Estimates, from a fitted model

# ML-estimated highest phonon frequency [cm-1]; ML-estimated bulk modulus B [GPa]; ML-estimated thermal conductivity k [W/(m K)]; ML-estimated formation enthalpy [eV/atom]
YMg2TaP6N14: 1300 141 6.2 -0.96
Gd2B6Ru3: 780 198 14 -0.61
Lu5Zn3: 160 63 16 -0.34
Bi0.97Al0.03: 140 37.2 5.6 0.01